Estimates, from a fitted model

For each compound: ML-estimated band gap energy [eV]; ML-estimated bulk modulus K [GPa]
Mn0.9Sr0.1MoO4 = 2.80 76
Zn₀.₈₅O₀.₇₇Ga₀.₁₅As₀.₂₃ = 1.82 106
Al₀.₆₉In₀.₃₁P = 2.38 81
RbPbCl3 = 3.19 20.0
BaCu(IO₃)₄ = 2.43 35.5
Ag₃AsS₂.₉Se₀.₁ = 2.02 28.4
CdSe₀.₉₈S₀.₀₂ = 1.73 53
K₂Zn(NaSe₃)₂ = 1.87 20.4
Na₀.₉₇K₀.₀₃Si = 1.64 22.9
Ca₀.₉Cu₀.₁F₂ = 5.67 81
Ca10B3Br3O13 = 5.79 66
Zn0.98Be0.02S = 3.72 78
K₂Si₃HgTe₈ = 1.45 17.3
KTb1.94Sc0.06CuS4 (Cmcm) = 1.95 59
tetragonal Tl₀.₇₈In₀.₈Sn₀.₂₂Se₂ (#140) = 1.70 24.1
Pd₃Se₂Sr₂ = 1.52 68
Y0.6Bi2.4Fe5O12 (Ia-3d) = 2.10 111
ErInO₃ = 3.72 168
BaY₂PdSe₀.₀₄S₄.₉₆ = 1.52 69
BaAg2SiSe4 = 1.79 42.3
Pr₃TeF₀.₇₅Br₂.₂₅O₆ = 3.51 84
Mo₂SeO₃ = 1.44 117
KPb₂Br₅ = 3.47 15.8
Ba₀.₉₂Sr₀.₀₈Se = 3.43 41.3
CuP₀.₃As₁.₇O₄ = 2.46 32.1
Sr₂Cd₁.₃₆Ca₀.₆₄P₂O = 1.60 59
GdH₂.₉₄F₀.₀₆ = 2.61 77
CsBi(TeO3)2 (Pnma) = 3.17 33.3
Bi₁.₂Sb₀.₈Te₀.₅Se₂.₅ = 0.26 44.7
Na3N0.97O0.03 = 1.23 20.4
Cu₀.₈₈Ag₀.₀₇₅Na₀.₀₂₅InO₂ = 2.45 145
Rb₃Er₂FeSe₄S₂ = 1.52 33.4